Estimated by a model fitted to DFT

| Crystal | Functional | Remark | W_sep [J m⁻²] |
|---|---|---|---|
| Pm-3m NdHg(110) on Pm-3m MgPd(110) | ML-predicted r2SCAN+rVV10 | - | 2.01 |
| CuAlSe2 (110) covered by NbIr (100) | ML-predicted r2SCAN+rVV10 | this method failed a lab check: work of separation | 2.56 |
| rhombohedral MoS2 (0001) covered by KTbS2 (0001) | ML-predicted r2SCAN+rVV10 | - | 0.25 |
| Fm-3m Xe(111) on Pnma SrH2(100) | ML-predicted r2SCAN+rVV10 | - | 0.19 |
| Pt3Sn (111)/Ti-terminated TiB2 (0001) (aluminium diboride structure) interface | ML-predicted r2SCAN+rVV10 | this method has passed no lab check, and failed one on pairs that react | 5.18 |
| Pb(001) on TiAl-ended Ti3AlC(001) (antiperovskite structure) | ML-predicted r2SCAN+rVV10 | this method has passed no lab check, and failed one on pairs that react | 1.6 |
| Im-3m Fe(110) on P3121 BaZnO2(10-12) | ML-predicted r2SCAN+rVV10 | this method failed a lab check: work of separation | 2.07 |
| Fm-3m ZrO2(111) on C2/m BaBiO3(001) | ML-predicted r2SCAN+rVV10 | - | 0.81 |